Surrogate-model predictions

ML-estimated r²SCAN+rVV10 predicts that Cmcm NiB(010) on I41/amd Sn(100) has a work of separation W_sep of 1.71 J/m^2.
ML-estimated r²SCAN+rVV10 predicts that TiRu (100) (Pm-3m)/ScAlN2 (100) (Pmc21) [wurtzite (11-20)] (remark: this method failed a lab check: work of separation) has a work of separation W_sep of 2.81 J/m^2.